None of the values below was calculated or measured; each is a machine-learned estimate of what the named method would yield. Some random noise has been added.

Question: For a single W atom replacing Si in the first coordination shell of the Ta interstitial in silicon, what is the pair binding energy (neutral charge states, negative if unbound) in ML-HSE06? Answer: 2.5 eV.
The ML-HSE06 data give the complex binding energy (sum of the two neutral formation energies minus that of the neutral pair) for a single Ti interstitial with an extra Nb atom between lattice sites as its nearest neighbour in silicon as 0.96 eV.
Result for an extra Cl atom between lattice sites added to a vacancy decorated with one Si on adjacent substitutional sites in Ge (Fd-3m), ML-HSE06 level, attachment energy (one extra neutral interstitial joining a neutral cluster, positive if bound): about 3.4 eV.
For reference, the ML-HSE06 neutral complex binding energy for an interstitial Cr atom immediately neighbouring the W interstitial in silicon is 0.83 eV.
For Al at a site normally held by Ge with a single F interstitial as its nearest neighbour in SiGe, ordered as zinc blende (the real alloy is random), the neutral-state binding energy expected from ML-HSE06 is 1.41 eV.
The value we adopt for the ML-HSE06 total neutral-cluster binding energy of the AlBeV cluster in silicon is about 2.9 eV.
For a monovacancy with three Sb and one Ga substituted in its first shell in Si (Fd-3m) (remark: all defects neutral), we find the ML-HSE06 total binding energy to be 6.29 eV.
Entry for the first-neighbour pair formed by the H_Ge substitutional defect and the Re_Ge substitutional defect in germanium (remark: all defects neutral): ML-HSE06 pairwise binding energy = about 1.7 eV.
For the Co interstitial with Ta at an interstitial site as its nearest neighbour in Si (remark: all defects neutral), the pairwise binding energy at the ML-HSE06 level of theory is about 1.4 eV.
The ML-HSE06 result for the complex binding energy (sum of the two neutral formation energies minus that of the neutral pair) of an interstitial Hf atom paired with interstitial B at nearest-neighbour distance in Si is about 2.1 eV.
The ML-HSE06 number for the binding energy (neutral pair relative to its separate neutral parts, positive if bound) of the Li interstitial immediately neighbouring Cu occupying one Ge site in SiGe is about 1.25 eV.
For the binding energy (neutral pair relative to its separate neutral parts, positive if bound) of Co at an interstitial site and a single Bi atom replacing Si in adjacent positions in the SiGe lattice, ML-HSE06 yields about 0.53 eV.
Our ML-HSE06 estimate of the defect-defect binding energy for a substitutional Al atom in the first coordination shell of one Ca atom in place of a host Si atom in silicon (remark: all defects neutral) is 1.3 eV.
The ML-HSE06 pair stabilization energy (energy saved by combining two neutral defects into a neutral complex) for a single N interstitial and a single Cl atom replacing Ge side by side in germanium is about 1.96 eV.
For the nearest-neighbour configuration of Cr on the Si sublattice and a substitutional Cl atom in Si, we find the ML-HSE06 binding energy (neutral pair relative to its separate neutral parts, positive if bound) to be 2.3 eV.
[ML-HSE06] The complex binding energy (sum of the two neutral formation energies minus that of the neutral pair) for the 1NN complex of substitutional Co with a single Cu atom replacing Ge in germanium is 0.2 eV.
In the ML-HSE06 description of the Zr interstitial attached to a vacancy with one Sb on neighbouring lattice sites in silicon, the interstitial binding energy (relative to the existing neutral cluster and a distant neutral interstitial, positive if bound) is 2.5 eV.
